Crystal, Functional, Mass density (ρ) [g/cm3]
glassy Ge0.37Sb0.22Te0.41, an ML model of a learned potential, 5.66
glassy Si0.5La0.32Ta0.1Al0.08O1.85, an ML model of a learned potential, 4.31